Surrogate-model predictions

Q: What does estimated r2SCAN+rVV10 give for rhombohedral PdCoO2(01-12)/rutile RuO2(100)?
A: The work of separation per unit area is 1.7 J m-2.

Q: What does estimated r2SCAN+rVV10 give for bcc K(100)/hexagonal YB2(11-20)?
A: The work of separation per unit area is 0.8 J m-2.

Task: estimate the estimated r2SCAN+rVV10 result for Fd-3m YIr2(110) on F-43m AlSb(110) (remark: this method failed a lab check: work of separation).
Answer: work of separation per unit area 2.9 J m-2

Q: What does estimated r2SCAN+rVV10 give for cementite-type Cr3C(011)/perovskite YScO3(100) (remark: this method failed a lab check: work of separation)?
A: The work of separation per unit area is 2.5 J m-2.

Task: estimate the estimated r2SCAN+rVV10 result for Pm-3n Mo3Si(100) on Pm-3m TiRe(100).
Answer: work of separation per unit area 6 J m-2

Q: What does estimated r2SCAN+rVV10 give for fluorite-type PtIn2(110)/hexagonal Hf5Si3(10-10)?
A: The work of separation per unit area is 3.1 J m-2.

Q: What does estimated r2SCAN+rVV10 give for tetragonal CuAu(110)/tetragonal HgCdTe2(100) [zincblende (110)] (remark: this method failed a lab check: work of separation)?
A: The work of separation per unit area is 1.1 J m-2.

Q: What does estimated r2SCAN+rVV10 give for cubic SrHg(100)/rhombohedral YI3(0001) (remark: this method failed a lab check: work of separation)?
A: The work of separation per unit area is 0.4 J m-2.